compound	functional	remark	conduction band lineup (Ho0.8Zn0.2O1.4 measured from WS2) [eV]
amorphous Ho0.8Zn0.2O1.4 on monolayer WS2	ML-r2SCAN with hybrid band edges	a learned potential made the glass; this method failed a lab check; 4f levels left out	2.57